A fitted model's guesses:

[ML-hybrid DFT (HSE06)] C15H10NaFO4 (space group P2_1, no. 4): estimated band-gap energy = 3.92 eV
[ML-r2SCAN+rVV10 with HSE06 band edges] Cu(001) on SrO(001) (rock salt structure): n-type Schottky barrier height = 2.20 eV
[an ML model of a dielectric-dependent hybrid with spin–orbit coupling] β-(Al0.375Ga0.625)2O3/β-Al1.5In0.25Ga0.25O3 heterojunction, coherently strained to (001)-oriented β-In0.25Ga1.75O3 (remark: this method failed a lab check): ΔEc (β-Al1.5In0.25Ga0.25O3 relative to β-Al0.75Ga1.25O3) = 0.27 eV
[ML-DFT (r2SCAN)] TiH3O7 (011) surface (space group P-1, no. 2), from the bulk band edges: valence band maximum below the vacuum level = 7.49 eV
[ML-r2SCAN with HSE06 band edges] GaAl4P5 (space group Imm2), N on P's site (remark: further charges may be stable): (0/-) thermodynamic transition level above the valence band edge = 2.45 eV
[ML-DFT (PBEsol)] Li3Zr8N12 (space group Pm, no. 6): shear modulus = 89 GPa
[ML-DFT (r2SCAN)] ZnBeTe2 (space group P-4m2, no. 115): shear modulus = 31.8 GPa
[ML-DFT (r2SCAN)] (Mo,Sc)Ox-inserted amorphous SiO2/HfO2 (inserted cations: 75% Mo, 25% Sc) (remark: a learned potential made the glass; this method failed a lab check; the HfO2 is largely crystalline): Vth change = -0.197 V
[ML-DFT (r2SCAN)] Ga2AsP(001)–HfN interface: interface energy E_int = 1.14 J/m^2
[ML-r2SCAN with HSE06 band edges] TiPt3 on ZnS(001) (remark: this method failed a lab check): n-type Schottky barrier height = 1.33 eV
[ML-DFT (r2SCAN)] amorphous S68Ta32 oxide (remark: a learned potential made the glass): estimated band gap Eg including band-tail states = 3.37 eV
[ML-r2SCAN with HSE06 band edges] GdMoO4·H2O (space group P-1, no. 2), Mo_Gd (remark: further charges may be stable): (0/-) thermodynamic transition level above the valence band edge = 3.20 eV